Estimates, from a fitted model

Per our discussion, Gd2Al4O9 has an ML-estimated formation enthalpy of -3.65 eV/atom.
Per our discussion, CoI₃ (R3̄, no. 148) has an ML-estimated formation enthalpy of -0.24 eV/atom.
Per our discussion, Fe₂Pd₁₁ (I4̄3m, no. 217) has an ML-estimated formation enthalpy of -0.11 eV/atom.